Learned estimates of DFT results for real and hypothetical materials (not first-principles results):

Y2MnRu4Si3 [R3c]; ML-r²SCAN; λ × ρ0: 31.0 ×10⁻¹⁶ Ω m²